monoclinic RbBeScO3 (P21/m), scandium vacancy (V_Sc) diffusion, ion charge: 3, path: the easiest / ML-r2SCAN on a learned potential's paths / migration barrier 2.2 eV
monoclinic Ni9MnO10 (C2/m), oxygen vacancy (V_O) diffusion, ion charge: -2, path: the easiest / ML-r2SCAN+U on a learned potential's paths / migration barrier 2.1 eV